Rough figures, taken from calculations and perturbed at random.

Approximate r2SCAN (VASP, relaxed) puts the segregation energy from the bulk for Al for Ge in plane 3 (site 4, with 1 Ti, 1 Ge and 3 Si as neighbours) at a contact of amorphous Ti0.33(Si,Ge)0.67 on Si0.5Ge0.5, sample 4 at about -0.57 eV.
If you need the segregation energy from the bulk for the B dopant occupying void site 3, surrounded by 3 Ti, 4 Ge and 1 Si atoms, in the film of amorphous-Ti0.50(Si,Ge)0.50-on-Si0.5Ge0.5 contact sample 16, approximate HSE06 + SOC gives about 0.0 eV.
In the case of Al_Si at the a-Ni0.50Si0.50/Si contact (plane 2, site 3, 4 Si neighbours, sample 4), the segregation energy from the bulk from approximate HSE06 (Ansatz, unrelaxed) is about -0.28 eV.
For P_Si at the a-Ti0.50Si0.50/Si contact (plane 2, site 1, 4 Si neighbours, sample 14), the approximate r2SCAN (VASP, relaxed) segregation energy from the bulk is about -0.81 eV.
